Estimates, from a fitted model

Columns: ML-estimated enthalpy of formation [eV/atom]; ML-estimated thermal conductivity [W m⁻¹ K⁻¹]; ML-estimated volume per atom [Å³]; ML-estimated bulk modulus [GPa]
TiZn, -0.23 31 15.61 107
Tl10S2I6Cl3, -0.62 0.26 34.3 17.4
Ba5Sb3F, -1.7 0.80 36.9 32.2
Ti0.49Nb0.51, -0.04 17 17.71 131
TmIn4, -0.35 35 24.5 56